Rough figures, taken from calculations and perturbed at random

approximate HSE06 predicts that As on Ga's site next to Cu on Ga's site in zinc-blende GaAs [F-43m] has an E(−1/0) - E_VBM of 1.36 eV.
approximate HSE06 predicts that the aluminum vacancy next to zinc incorporated on the aluminum sublattice in α-alumina (remark: Zn_Al–v_Al(0) can rearrange into a lower defect; Zn_Al–v_Al can rearrange into a lower defect) has an E(−1/0) - E_VBM of 1.82 eV.
approximate HSE06 gives B on Al's site next to C on N's site in wurtzite AlN [P63mc] (remark: B_Al–C_N(+5) has rearranged away from the named sites; B_Al–C_N(+5) may not be converged; C_N(+5) may not be converged) a complex binding energy for Fermi energy at the valence band edge (positive if bound) of 2.89 eV.
approximate HSE06 gives substitutional indium next to substitutional aluminum in c-silicon a complex binding energy for Fermi energy at the valence band edge (positive if bound) of 0.96 eV.